Crystal	Symmetry	Method	Solar energy absorption of an opaque layer [%]
orthorhombic intermetallic Ca2Nb3	No. 63	ML-r2SCAN	39.4
monoclinic intermetallic Ba3Zn2Ni2	No. 12	ML-r2SCAN	42.6
Mo4CrIr3	P4/mmm	ML-r2SCAN	33.5
La2Sc4CuAs3	P-4m2	ML-r2SCAN	54.0
tetragonal intermetallic SrZn2AlSn	No. 123	ML-r2SCAN	40.6
hexagonal yttrium nickel silicide YNi2Si	No. 194	ML-r2SCAN	41.3
orthorhombic intermetallic La2Mn2Ag3	No. 63	ML-r2SCAN	39.3
SrHg2Si	Pmmn	ML-r2SCAN	46.0
monoclinic samarium ruthenium germanide SmRu2Ge2	No. 6	ML-r2SCAN	49.7
HfNb2Fe8	P3m1	ML-r2SCAN	38.9
Sr2Mg2Ge3	Cmcm	ML-r2SCAN	54.8
orthorhombic niobium aluminum nickel arsenide Nb2Al5Ni14As2	No. 20	ML-r2SCAN	40.1
YMgPd2Ir2	P-3m1	ML-r2SCAN	38.0
orthorhombic intermetallic BaAu7Al2	No. 65	ML-r2SCAN	29.9
Y4PdZn12	Im-3m	ML-r2SCAN	32.9
hexagonal Gd2CuSb2Pt	No. 194	ML-r2SCAN	53.1
monoclinic ZrSbAs	No. 10	ML-r2SCAN	45.9
monoclinic SnLa4TeS2	No. 10	ML-r²SCAN+rVV10	60.6
orthorhombic niobium palladium arsenide NbPdAs	No. 62	ML-r2SCAN	45.1
orthorhombic yttrium aluminum nitride Y7Al3N2	No. 65	ML-r2SCAN	50.1
Y4Hf8Al3In	I4/mmm	ML-r2SCAN	40.9
rhombohedral tantalum zirconium germanide Ta2Zr3Ge	No. 166	ML-r2SCAN	39.7
NaCl-type ytterbium arsenide	-	ML-r2SCAN	56.8
hexagonal intermetallic ScIn6Sn6	No. 191	ML-r2SCAN	19.1
tetragonal intermetallic MoCoAl	No. 107	ML-r2SCAN	43.6
monoclinic intermetallic Sc3Mg2Rh2	No. 12	ML-r2SCAN	42.3
tetragonal intermetallic Sc3Co2In	No. 123	ML-r2SCAN	49.3
Mg9Fe7Co2NiSb	C2/c	ML-r2SCAN	38.7
rhombohedral yttrium indium titanium sulfide Y3In3TiS8	No. 166	ML-r2SCAN	72.1
rhombohedral intermetallic Ti3MoNi	No. 160	ML-r2SCAN	37.0
orthorhombic gold tin antimonide Au2SnSb	No. 59	ML-r2SCAN	23.7
Sc2ZrSe4	C2/m	ML-r2SCAN	65.8